Q: What does ML-r²SCAN give for the Ti3Pd5/InAlP2 (110) metal-semiconductor junction?
A: The interface energy E_int is 0.19 J m-2.